# ML estimates for materials that may not exist (not calculations)

According to ML-r²SCAN+U, CdCuO2 in R-3m has a vibrational free energy (1000 K) of -289 meV/atom.
According to ML-r²SCAN with HSE06 band edges, V(Zn) in ZnCu2SiTe2S2 in C2 (remark: further charges may be stable) has a transition level below conduction band (0/-1) of 1.7 eV.
At the ML-r²SCAN with HSE06 band edges level, O(As) in In2AsP in P-4m2 (in the growth limit that most favours this defect) (remark: further charges may be stable) shows a formation energy with Fermi level at valence band top (charge +1) of 1.0 eV.
At the ML-r²SCAN shifted to the HSE06 gap level, CrY6Ge2S14 in P1 shows a birefringence at 589 nm of 0.12.